| Formula | Space group | Functional | Remark | Result |
|---|---|---|---|---|
| V4CN | C2/m, monoclinic | ML-r2SCAN | - | energy of formation -0.80 eV per atom |
| V2RuSi6 | Fmmm | ML-r2SCAN | - | bulk modulus 204 GPa |
| Ra8HfTi3Te16 (radium hafnium titanium telluride) | R-3m, rhombohedral | ML-r2SCAN | - | bulk modulus 31.2 GPa |
| PtTe/monolayer SnO | - | ML-r2SCAN+rVV10 | - | unrelaxed work of separation 0.28 J/m² |
| amorphous Zr59Mo22Hf10Ir9 | - | ML-r2SCAN | a learned potential made the glass; the modulus is about 15% above a fully relaxed glass's | Young's modulus 82 GPa |
| Al0.5625In0.4375As/GaSb0.5As0.5 interface grown on In0.5Al0.5As(001) | - | ML-HSE06 with spin–orbit coupling | this method failed a lab check | electron barrier from the first layer into the second -0.10 eV |
| Ru3Al on amorphous ZrO2 with 7 O/nm² between them | - | ML-r2SCAN | a learned potential made the glass; this method failed a lab check | effective work function 4.70 eV |
| InIr2Sb6 (indium iridium antimonide) | Pnnm, orthorhombic | ML-r2SCAN | - | estimated band gap 0.00 eV |
| Au(111)/Zr-ended Zr2SnC(0001) | - | ML-r2SCAN+rVV10 | this method failed a lab check | work of separation 4.19 J/m² |
| glassy Zr0.46Ta0.24Hf0.19B0.11Ox | - | ML-r2SCAN with HSE06's shift | a learned potential made the glass; this method failed a lab check | estimated Tauc gap 4.93 eV |
| V5Fe2Pd2C6 | Cmmm | ML-r2SCAN | - | plasma frequency 2.69 eV |
| La5Ti6Sb4P4 | P-1, triclinic | ML-r2SCAN | - | shear modulus 46.5 GPa |
| R-3 BaSnF6(01-12) on Pm-3m BaZrO3(110) | - | ML-r2SCAN+rVV10 with HSE06 band edges | - | valence offset (film less substrate) -3.65 eV |
| HfTaCo2 intermetallic | P21/m, monoclinic | ML-r2SCAN | - | energy of formation -0.21 eV per atom |
| NiInW2O8 (nickel indium tungsten oxide) | P1, triclinic | ML-r2SCAN+U | - | bulk modulus 162 GPa |
| Sc3Zr2PbB8Ga | P3m1, trigonal | ML-r2SCAN | - | estimated band gap 0.00 eV |
| monolayer α-In2Se3 (octahedral In down) on TaN(100) | - | ML-r2SCAN+rVV10 | - | unrelaxed work of separation 2.91 J/m² |
| Ca3AgAu3 intermetallic | C2/m, monoclinic | ML-r2SCAN, from the Fermi surface | - | mean plasma frequency 3.73 eV |
| NiP4O12 | Pm, monoclinic | ML-HSE06 | - | estimated band gap 1.59 eV |
| BiGaO3/LaY0.25Sc0.75O3 interface grown on LaAl0.75Sc0.25O3(001) | - | an ML model of a dielectric-dependent hybrid with spin–orbit coupling | this method failed a lab check | electron barrier from the first layer into the second 2.11 eV |
| Li6Ge2O7 | P-421m, tetragonal | ML-r2SCAN | without LO-TO splitting | top optical phonon 862 cm⁻¹ |
| Cu(001)/PbO(001) | - | ML-r2SCAN+rVV10 with HSE06 band edges | - | electron barrier 0.65 eV |
| Y5Ti4 intermetallic | P6/mmm, hexagonal | ML-r2SCAN, from the Fermi surface | - | mean plasma frequency 1.63 eV |
| BaSr3Y6Zn4O17 | I-4 | ML-r2SCAN | - | mean electron mass 0.65 electron masses |